According to ML-r²SCAN with HSE06 band edges, BePd on GaSb(100) (remark: this method failed a lab check) has an electron barrier of 0.37 eV. At the ML-HSE06 level, the tantalum aluminum iodide TaAlI6 [R3, rhombohedral] shows an estimated band gap of 1.28 eV. At the ML-r²SCAN+rVV10 level, a Ru(0001) contact to 1L-MoSi2N4 shows a unrelaxed work of separation of 0.50 J/m². According to ML-HSE06 + spin-orbit coupling, In0.375Ga0.625P/MgS on Si0.09375Ge0.90625(001) (remark: this method failed a lab check) has an electron barrier from the first layer into the second of 0.38 eV. At the ML-r²SCAN with HSE06 band edges level, Y3Au2 on diamond(111) (remark: this method failed a lab check) shows an electron barrier of 4.12 eV. According to ML-r²SCAN, Y2RuCo intermetallic [P21/m, monoclinic] has a formation energy of -0.18 eV/atom. According to ML-HSE06, SnGe2Se2S [Cmc21, orthorhombic] has an electronic permittivity of 9.8. According to ML-r²SCAN+rVV10, In2GaS4 [P-1] has an electron effective mass of 0.47 m_e.